Values estimated by a neural network (not simulated directly)

According to ML-r2SCAN, tetragonal Ca₂MnPd₉ (space group P4/mmm, tetragonal) has an estimated VBM–CBM gap of 0.00 eV. According to ML-r²SCAN with HSE06 band edges, B_Ga in cubic BGa₇As₈ (space group F-43m, cubic) (at the allowed chemical potentials that minimize its formation energy) (remark: further charges may be stable) has a midgap formation energy of 0.92 eV. According to ML-r²SCAN+rVV10, the (111) surface of Ra3SrS4 (space group Cmmm) has an ionization potential of 4.25 eV. According to ML-r²SCAN+rVV10 with HSE06 band edges, Ni(001) on Ta2O5(111) (B-type pentoxide structure) has a φBn of 1.11 eV. At the ML-r²SCAN+rVV10 with HSE06 band edges level, Ga(010) on Al2O3(01−12) (corundum structure) shows a φBn of 3.86 eV. According to ML-r2SCAN, monoclinic Sr₁₂EuY₃ (space group P2, monoclinic) has a compression modulus of 14.1 GPa. At the ML-rev-vdW-DF2 level, monoclinic Ba₃Zr₃Zn₂O₁₁ (space group C2, monoclinic) shows a ΔHf of -2.99 eV/atom. At the ML-r2SCAN level, Sm5MgLa4 (space group P4/mmm) shows a plasma frequency of 2.74 eV.